Machine-learning estimates, not calculations

Q: What does surrogate r2SCAN+rVV10 give for the W(110)–YSi(111) (CrB structure) interface (remark: this method has passed no lab check, and failed one on pairs that react)?
A: The work of separation is 3.31 J/m².